Machine-learning estimates, not calculations

When Pm-3n Mo3Si(100) on R-3 La4Ti3O12(10-14) is calculated with ML-predicted r²SCAN+rVV10 (remark: this method failed a lab check: work of separation), the work of separation is 1.46 J/m². We ran ML-predicted r²SCAN+rVV10 on Fm-3m Pt(100) on Fm-3m Ag(100) and found that its work of separation is 3.73 J/m². We ran ML-predicted r²SCAN+rVV10 on cubic Co2FeAl(111) on a cubic Li(110) substrate and found that its work of separation is 2.46 J/m². We ran ML-predicted r²SCAN+rVV10 on hexagonal MoS2(0001) on a cubic Li2S(110) substrate and found that its work of separation is 0.27 J/m². We ran ML-predicted r²SCAN+rVV10 on orthorhombic TiSi(110) on a cubic NaH(100) substrate (remark: this method failed a lab check: work of separation) and found that its work of separation is 0.85 J/m². We ran ML-predicted r²SCAN+rVV10 on cubic LiH(100) on an orthorhombic PtF4(010) substrate and found that its work of separation is 2.02 J/m². We ran ML-predicted r²SCAN+rVV10 on Be(0001)/B-terminated W2B(001) (remark: this method has passed no lab check, and failed one on pairs that react) and found that its work of separation is 3.51 J/m². When C2/m TaSb2(10-1) on P63/mmc Cd(10-10) is calculated with ML-predicted r²SCAN+rVV10, the work of separation is 0.96 J/m². We ran ML-predicted r²SCAN+rVV10 on TiN(001) on B-ended ZrB2(0001) (aluminium diboride structure) (remark: this method has passed no lab check, and failed one on pairs that react) and found that its work of separation is 2.79 J/m². We ran ML-predicted r²SCAN+rVV10 on cubic ScAl3(110) on a hexagonal Ru(10-11) substrate and found that its work of separation is 4.35 J/m². When tetragonal FePt(001) on a cubic Fe3Al(100) substrate is calculated with ML-predicted r²SCAN+rVV10, the work of separation is 5.25 J/m². We ran ML-predicted r²SCAN+rVV10 on orthorhombic Ag2BaSnS4(100) on a rhombohedral Ba2NF(0001) substrate and found that its work of separation is 1.03 J/m². When cubic PbTiO3(100) on a tetragonal LiOH(001) substrate is calculated with ML-predicted r²SCAN+rVV10, the work of separation is 0.68 J/m². We ran ML-predicted r²SCAN+rVV10 on Cu(111) on TiAl-ended Ti3AlN(111) (antiperovskite structure) (remark: this method has passed no lab check, and failed one on pairs that react) and found that its work of separation is 3.69 J/m². We ran ML-predicted r²SCAN+rVV10 on tetragonal CdSnP2(101) on a tetragonal AlInAs2(100) [zincblende (110)] substrate and found that its work of separation is 0.97 J/m². When Ag(111)/ZrSi2(001) is calculated with ML-predicted r²SCAN+rVV10 (remark: this method has passed no lab check, and failed one on pairs that react), the work of separation is 2.01 J/m². We ran ML-predicted r²SCAN+rVV10 on monoclinic Ta2Te3(20-1) on a tetragonal NbGa3(112) substrate and found that its work of separation is 0.82 J/m². We ran ML-predicted r²SCAN+rVV10 on cubic PrCd(100) on a cubic Ag(111) substrate and found that its work of separation is 1.93 J/m². When hexagonal RhTe(10-10) on a cubic InP(110) substrate is calculated with ML-predicted r²SCAN+rVV10 (remark: this method failed a lab check: work of separation), the work of separation is 1.29 J/m². We ran ML-predicted r²SCAN+rVV10 on P63/mmc Zr3Al3C5(0001) on Pm-3m YPt3(100) and found that its work of separation is 4.37 J/m². We ran ML-predicted r²SCAN+rVV10 on Li(110)/TiAl-terminated Ti3AlN(111) (remark: this method has passed no lab check, and failed one on pairs that react) and found that its work of separation is 1.85 J/m². When cubic Mo(110) on a rhombohedral As(0001) substrate is calculated with ML-predicted r²SCAN+rVV10, the work of separation is 2.18 J/m². We ran ML-predicted r²SCAN+rVV10 on P-6m2 TaN(10-10) on Pm-3m ScPd3(110) and found that its work of separation is 2.38 J/m². We ran ML-predicted r²SCAN+rVV10 on orthorhombic W2C(010) on a rhombohedral Pt2Te3(0001) substrate and found that its work of separation is 2.03 J/m². When I-43m Pd16S7(110) on C2/m SrBi2O4(100) is calculated with ML-predicted r²SCAN+rVV10 (remark: this method failed a lab check: work of separation), the work of separation is 0.91 J/m². We ran ML-predicted r²SCAN+rVV10 on cubic TaC(100) on a cubic LuPd(100) substrate and found that its work of separation is 2.78 J/m². We ran ML-predicted r²SCAN+rVV10 on Au(111)/IrO2(100) (remark: this method has passed no lab check, and failed one on pairs that react) and found that its work of separation is 1.6 J/m². We ran ML-predicted r²SCAN+rVV10 on Pm-3m HoRh(111) on Pm-3m TaIr3(111) and found that its work of separation is 4 J/m². We ran ML-predicted r²SCAN+rVV10 on P2/c InTaO4(010) on R-3m Bi2Se3(0001) and found that its work of separation is 0.34 J/m². We ran ML-predicted r²SCAN+rVV10 on tetragonal Ni3P(110) on a cubic GaSb(100) substrate (remark: this method failed a lab check: work of separation) and found that its work of separation is 1.53 J/m². When tetragonal Y2BiO2(001) on a cubic TiRu(110) substrate is calculated with ML-predicted r²SCAN+rVV10, the work of separation is 2.68 J/m². When monoclinic CoGe(100) on a tetragonal YB4(001) substrate is calculated with ML-predicted r²SCAN+rVV10, the work of separation is 2.84 J/m².